Estimates, from a fitted model

Each compound, then its ML-estimated average volume per atom [Å³]
Ge0.9Co2Si0.1O4 | 10.6
Hf2Sr2BaO7 | 14.9
SrRbAs | 37
Na2TeO3.2F0.8 | 13.1
TmTeHO5 [P2_1/c] | 11.1
AgVGe3S9 | 22
TbOI [P4/nmm] | 24
Cu2Rh2O5 | 10.8
Ag12Nb4Sr3F2 | 19.4
K2Cu3P3.6Nb0.4O12F4 | 13.6
MnH4SCl2O4 | 13.3
GdV12H3Ru4O12 | 10.4
ZnKAs3O9 | 14.3
Cr2Mg | 14.7
CuH3C4BrN2Cl | 13.9
BaDyCuSe3 | 26
Ba3Sn0.34Sb2.66S8 | 28
Dy2As3H5O10 [P2_1/c] | 12.1
K0.8Li1.2Cd3Ge3O10 | 13.7
ZrSeO | 16.8
CuTe2BiS3Pb2 | 26
V5MgH20NO22 | 9.7
BaI5 | 45
SnBa3H2 [Cmcm] | 31
HC2I2N3 | 19.5
Fe2SrP2O7F2 | 12.7
PbCa2Ag2 | 26
CuTlHTeO5 | 13.2
CoH6BrO4 | 10.2
P5H8BrN3 | 14.1
ZnMn2Ca2As2O2 | 16.6
Rb6Sc21S34Cl | 23